Approximate values: calculated results with some random noise added.

Checked the approximate HSE06 (Ansatz, unrelaxed) electron Schottky barrier shift ΔφBn for a-Ti0.50(Si,Ge)0.50/Si0.5Ge0.5 (contact sample 3, dopant: B on Ge, plane 4, site 3, NN: 3 Ge, 1 Si) and got 0.66 eV.
Here the Eb for B_{C}^× + B_{C}^× -> (B_{C}-B_{C})^× (positive if bound) for B on C's site next to B on C's site in 3C-SiC (F-43m) is given by approximate HSE as 0.68 eV.
Within the approximate HSE approximation, the migration barrier in the (0 0 1) plane for Zr_{i} migration in 4H-SiC (+4 charge state) takes the value 1.96 eV.
Note on Ca on Zr's site next to Ge on Zr's site in monoclinic ZrO2 (P21/c) (remark: the host may rearrange around Ca_Zr–Ge_Zr(0)): charge-state transition level (2-/0) referenced to the VBM with approximate PBE0 is about 1.94 eV.
The charge-state transition level (2-/-) under the CBM for a pair made of substitutional Y on the Hf site and a Si-on-Hf antisite defect (YHf–SiHf) in hafnon (HfSiO4), according to approximate HSE, is about 2.05 eV.
Approximate HSE | nitrogen occupying the arsenic site at the boundary between the In0.25Ga0.75As layer and the underlying GaAs(001) (1.56×10¹⁴ per cm²) | bulk-to-interface segregation energy ΔE_seg (GaAs bulk reference) | about -0.16 eV
Method: approximate r2SCAN+rVV10 with HSE06 band edges; property: hole barrier from WS2 into Mo0.25W0.75Se2; structure: 1L-W0.75Mo0.25Se2/1L-WS2 (remark: this method failed a lab check: barrier for holes); value: about -0.80 eV.
Approximate r²SCAN puts the energy barrier for three-dimensional migration for In_{i} migration in rock-salt MgO (+1 charge state) at 1.77 eV.
